Q: What does ML-r2SCAN+rVV10 give for the Sr-terminated SrHfO$_3$(101)/Bi(0001) interface (remark: this method failed a lab check)?
A: The W$_{sep}$ is 0.4 J/m2.

Task: estimate the ML-r2SCAN+rVV10 result for the RuB$_2$(210)/CoAl(110) interface (remark: this method failed a lab check).
Answer: W$_{sep}$ 3.6 J/m2

Task: estimate the ML-r2SCAN+rVV10 result for the YF$_3$(111)/Ba(110) interface (remark: this method failed a lab check).
Answer: W$_{sep}$ 0.7 J/m2

Q: What does ML-r2SCAN+rVV10 give for the NiSi(111)/Co(0001) interface (remark: this method failed a lab check)?
A: The W$_{sep}$ is 3.7 J/m2.

Task: estimate the ML-r2SCAN+rVV10 result for Be(0001) on V2C(110) (ζ-Fe2N structure) (remark: this method failed a lab check).
Answer: W$_{sep}$ 3.8 J/m2

Q: What does ML-r2SCAN+rVV10 give for TiAl(101) on Ni2Si(101) (Co2Si structure) (remark: this method failed a lab check)?
A: The W$_{sep}$ is 4.0 J/m2.

Task: estimate the ML-r2SCAN+rVV10 result for the Ga-terminated Ti$_2$GaC(0001)/Ag(111) interface (remark: this method failed a lab check).
Answer: W$_{sep}$ 2.2 J/m2

Q: What does ML-r2SCAN+rVV10 give for the LiYF$_4$(101)/Cu(111) interface (remark: this method failed a lab check)?
A: The W$_{sep}$ is 0.4 J/m2.

Q: What does ML-r2SCAN+rVV10 give for the N-terminated Ta$_2$N(11$\bar{2}$1)/Pd(001) interface (remark: this method failed a lab check)?
A: The W$_{sep}$ is 3.2 J/m2.

Task: estimate the ML-r2SCAN+rVV10 result for the BaO(001)/Ba(110) interface (remark: this method failed a lab check).
Answer: W$_{sep}$ 0.5 J/m2

Q: What does ML-r2SCAN+rVV10 give for the MgTiO$_3$(0001)/La(001) interface (remark: this method failed a lab check)?
A: The W$_{sep}$ is 2.1 J/m2.

Task: estimate the ML-r2SCAN+rVV10 result for the Pd$_2$Si(10$\bar{1}$1)/Pt$_3$Sn(111) interface (remark: this method failed a lab check).
Answer: W$_{sep}$ 2.8 J/m2

Task: estimate the ML-r2SCAN+rVV10 result for the HfSiO$_4$(100)/Cu(001) interface (remark: this method failed a lab check).
Answer: W$_{sep}$ 0.9 J/m2

Q: What does ML-r2SCAN+rVV10 give for the Sc-terminated ScB$_2$(11$\bar{2}$1)/Ag(111) interface (remark: this method failed a lab check)?
A: The W$_{sep}$ is 1.9 J/m2.

Task: estimate the ML-r2SCAN+rVV10 result for the ZnO(10$\bar{1}$0)/Ca(111) interface (remark: this method failed a lab check).
Answer: W$_{sep}$ 2.0 J/m2

Task: estimate the ML-r2SCAN+rVV10 result for K(110) on TiC(110) (rock salt structure) (remark: this method failed a lab check).
Answer: W$_{sep}$ 1.3 J/m2

Task: estimate the ML-r2SCAN+rVV10 result for the Ti-terminated Ti$_5$Si$_3$(0001)/NiAl(110) interface (remark: this method failed a lab check).
Answer: W$_{sep}$ 3.0 J/m2

Task: estimate the ML-r2SCAN+rVV10 result for CuPd(110) on Al2O3(01−12) (corundum structure) (remark: this method failed a lab check).
Answer: W$_{sep}$ 1.4 J/m2

Task: estimate the ML-r2SCAN+rVV10 result for the corundum-structured In$_2$O$_3$(0001)/Re(0001) interface (remark: this method failed a lab check).
Answer: W$_{sep}$ 1.5 J/m2

Task: estimate the ML-r2SCAN+rVV10 result for the polar orthorhombic hafnia-structured ZrO$_2$(210)/Ti(0001) interface (remark: this method failed a lab check).
Answer: W$_{sep}$ 2.4 J/m2

Task: estimate the ML-r2SCAN+rVV10 result for the Ti$_2$N(111)/Ni(001) interface (remark: this method failed a lab check).
Answer: W$_{sep}$ 3.9 J/m2

Q: What does ML-r2SCAN+rVV10 give for the N-terminated Ta$_2$N($\bar{1}$2$\bar{1}$1)/Ni(001) interface (remark: this method failed a lab check)?
A: The W$_{sep}$ is 4.0 J/m2.

Q: What does ML-r2SCAN+rVV10 give for the LaB$_6$(111)/Pd(111) interface (remark: this method failed a lab check)?
A: The W$_{sep}$ is 3.0 J/m2.

Q: What does ML-r2SCAN+rVV10 give for the VB(101)/Mg(0001) interface (remark: this method failed a lab check)?
A: The W$_{sep}$ is 2.4 J/m2.